Neural-network predictions for possibly hypothetical materials.

[ML-DFT-r2SCAN] Si2Ga3 [P-3m1]: ħω_p = 6.01 eV